Values estimated by a neural network for known or invented materials

Compound  Method  Remark  Electron barrier [eV]
monolayer Bi2Te3 on Au(100)  ML-r²SCAN+rVV10 with HSE06 band edges  this method failed a lab check  -0.60
monolayer α-In₂Se₃ (tetrahedral In down) in contact with Cd(0001)  ML-r²SCAN+rVV10 with HSE06 band edges  this method failed a lab check  0.08
monolayer MoSSe (Se side down) in contact with Fe(110)  ML-r²SCAN+rVV10 with HSE06 band edges  this method failed a lab check  0.91
monolayer SnSe in contact with Ta(110)  ML-r²SCAN+rVV10 with HSE06 band edges  this method failed a lab check  0.81
monolayer TiS₃ in contact with ZrC(100)  ML-r²SCAN+rVV10 with HSE06 band edges  this method failed a lab check  0.17
monolayer GeSe on Zn(0001)  ML-r²SCAN+rVV10 with HSE06 band edges  this method failed a lab check  0.81
monolayer SnSe in contact with Nb(110)  ML-r²SCAN+rVV10 with HSE06 band edges  this method failed a lab check  0.73
monolayer ZrNCl in contact with Re(101̄0)  ML-r²SCAN+rVV10 with HSE06 band edges  this method failed a lab check  0.10
monolayer BiOI in contact with Au(100)  ML-r²SCAN+rVV10 with HSE06 band edges  this method failed a lab check  -0.31
monolayer WSSe (Se side down) in contact with ZrC(100)  ML-r²SCAN+rVV10 with HSE06 band edges  this method failed a lab check  0.66
monolayer MoTe2 on Pt3Sn(111)  ML-r²SCAN+rVV10 with HSE06 band edges  this method failed a lab check  0.67
monolayer GaS in contact with Sn(100)  ML-r²SCAN+rVV10 with HSE06 band edges  this method failed a lab check  0.67
monolayer Sb₂Te₃ in contact with CuZn(110)  ML-r²SCAN+rVV10 with HSE06 band edges  this method failed a lab check  -0.29
monolayer α-In₂Se₃ (tetrahedral In down) in contact with Pd(100)  ML-r²SCAN+rVV10 with HSE06 band edges  this method failed a lab check  0.42
monolayer MoTe2 on Pb(111)  ML-r²SCAN+rVV10 with HSE06 band edges  this method failed a lab check  0.44
monolayer WS₂ in contact with Rh(100)  ML-r²SCAN+rVV10 with HSE06 band edges  this method failed a lab check  0.96